Surrogate-model predictions

With ML-estimated DFT-HSE06, we obtain for an Al–Te defect pair (Al_Hf–Te_O) in baddeleyite-type hafnia (remark: shallow levels aren't counted) a transition level ε(7+/5+) measured down from the CBM of 5.1 eV.